# Approximate values from a learned model (not simulated directly)

With ML-r²SCAN, we obtain for the (010) surface of Ag2CdSiSe4 (Pmn21) an ionization energy of 5.41 eV.
Calculations on amorphous Zn61In22Zr17 oxide with ML-r2SCAN+rVV10 (remark: a learned potential made the glass) yield a density of 5.88 g/cm³.
Calculations on triclinic Ta₄Cr₃Mn intermetallic (P1̄, no. 2) with ML-r²SCAN yield an energy of formation of 0.07 eV/atom.
With ML-r2SCAN+rVV10, we obtain for the Mg₂Al₂S₅ homobilayer (remark: this method failed a lab check) a work of separation of 0.246 J/m².
Calculations on an amorphous SiO₂/HfO₂ stack with an oxide layer whose cations are 50% aluminum and 50% tantalum with ML-r²SCAN (remark: a learned potential made the glass; this method failed a lab check; the HfO2 is largely crystalline) yield a threshold shift of 0.065 V.
Calculations on the (101̄0) face of hexagonal lanthanum magnesium indium sulfide La₃MgInS₇ (P6₃, no. 173) (from the bulk band edges) with ML-HSE06 yield an ionization energy of 6.02 eV.
Calculations on tetragonal dysprosium nickel antimonide Dy₂NiSb₄ (P4̄m2, no. 115) with ML-r2SCAN+rVV10, quasi-harmonic to first order yield a mean linear thermal expansion at 300 K by r2SCAN of 11.6 10⁻⁶/K.
Calculations on cubic rubidium telluride RbTe₂ (Pa3̄, no. 205) with ML-r²SCAN yield an electronic permittivity by r2SCAN of 5.30.
With ML-r2SCAN+rVV10, we obtain for the tetragonal NbIr(100)/cubic Cu₃TaSe₄(110) interface, coincidence cell 2 (remark: this method failed a lab check) a work of separation of 2.36 J/m².
With ML-r²SCAN, we obtain for monoclinic Rb₂La₂Ce₅PuO₁₆ (C2/m, no. 12) a hole mass of 13.0 m_e.
With ML-HSE06, we obtain for InCrIr2O7 (P2/c) an electronic permittivity of 7.16.
Calculations on Mg₂Ni₃Si Laves phase with ML-r²SCAN yield a bulk modulus of 142 GPa.
Calculations on Pd(001) on Ta-ended TaN(10−11) (tungsten carbide structure) with ML-r2SCAN+rVV10 (remark: this method failed a lab check) yield a work of separation of 5.10 J/m².
Calculations on the Pt(001)/CeO₂(111) (fluorite structure) interface with ML-r2SCAN+rVV10 with HSE06 band edges yield an electron barrier of 0.96 eV.
With ML-HSE06, we obtain for tetragonal potassium lithium indium sulfide KLi₃In₄S₈ (P4̄, no. 81) a predicted band gap of 3.11 eV.
With ML-r2SCAN with HSE06 band edges, we obtain for Cl_S in triclinic discandium trisulfide (Sc₂S₃) (P1̄, no. 2) (remark: further charges may be stable) a transition level above valence band (+1/0) of 2.18 eV.
With an ML model of a dielectric-dependent hybrid+SOC, we obtain for CaZrO3/Ba0.5Pb0.5Hf0.25Sn0.75O3 on LSAT(001) (remark: this method failed a lab check) an electron barrier from the first layer into the second of -1.51 eV.
Calculations on amorphous Al38As37Ti25 oxynitride with 21% N with ML-r²SCAN (remark: a learned potential made the glass) yield a formation energy of -2.28 eV/atom.
With ML-r²SCAN, we obtain for monoclinic sodium technetium oxide NaTcO₃ (C2/m, no. 12) an energy of formation of -1.74 eV/atom.
With ML-r2SCAN with HSE06 band edges, we obtain for the GaN(0001̄)/PdBi₂ interface (remark: this method failed a lab check) an electron barrier of 1.90 eV.
Calculations on tetragonal yttrium manganese ruthenium germanide Y₄Mn₃RuGe₄ (P4̄m2, no. 115) with ML-r²SCAN yield a plasma frequency of 1.57 eV.
Calculations on the InP(110)/Zr₅Pb₃ interface with ML-r2SCAN with HSE06 band edges (remark: this method failed a lab check) yield an electron barrier of 0.26 eV.
Calculations on TiZr on top of amorphous HfSiO₄, interfacial oxygen 7 nm⁻² with ML-r²SCAN (remark: a learned potential made the glass) yield a unrelaxed work of separation of 2.10 J/m².
With ML-r²SCAN, we obtain for trigonal Hf₁₈C₁₂Te₅ (P3̄1m, no. 162) (remark: without LO-TO splitting) a top optical phonon of 646 cm-1.